Surrogate-model predictions

Pr2O2Se(01-11) covered by Nb(111); surrogate r2SCAN+rVV10 (remark: this method failed a lab check: work of separation); work of separation: 1.83 J/m²
Na2Te(111) covered by YCu5(0001); surrogate r2SCAN+rVV10 (remark: this method failed a lab check: work of separation); work of separation: 0.95 J/m²
MoB2(10-14) covered by TaB2(0001); surrogate r2SCAN+rVV10; work of separation: 5.02 J/m²
Pnnm CuSe2(001) on Pm-3m PdCu3(100); surrogate r2SCAN+rVV10; work of separation: 2.25 J/m²
Pm-3m MgAg(110) on P-3m1 La2O3(0001); surrogate r2SCAN+rVV10 (remark: this method failed a lab check: work of separation); work of separation: 1.04 J/m²
CaGeN2(110) covered by GeSb2Te4(0001); surrogate r2SCAN+rVV10; work of separation: 0.41 J/m²
Ca3SnO(110) covered by CuAu(001); surrogate r2SCAN+rVV10 (remark: this method failed a lab check: work of separation); work of separation: 2.22 J/m²
Ru(0001)/ZrO2(210) (polar orthorhombic hafnia structure) interface; surrogate r2SCAN+rVV10 (remark: this method failed a lab check: a work of adhesion's change between two substrates); work of separation: 1.37 J/m²
LaSb(100) covered by TaSi2(10-10); surrogate r2SCAN+rVV10; work of separation: 1.75 J/m²
Ni3Se2(10-11) covered by PtCoO2(01-12); surrogate r2SCAN+rVV10; work of separation: 1.55 J/m²
HfSe2(0001) covered by hexagonal ZnS(10-10) [4H polytype]; surrogate r2SCAN+rVV10; work of separation: 0.3 J/m²
NdOBr(001) covered by AuSn(10-11); surrogate r2SCAN+rVV10 (remark: this method failed a lab check: work of separation); work of separation: 0.34 J/m²
TlBr(110) covered by RuO2(100); surrogate r2SCAN+rVV10 (remark: this method failed a lab check: work of separation); work of separation: 0.59 J/m²
BP(110) covered by ThN(111); surrogate r2SCAN+rVV10 (remark: this method failed a lab check: work of separation); work of separation: 3.19 J/m²
Sb(01-15) covered by TaSi2(10-11); surrogate r2SCAN+rVV10; work of separation: 1.47 J/m²
NaErS2(10-14) covered by YPtSb(110); surrogate r2SCAN+rVV10; work of separation: 0.88 J/m²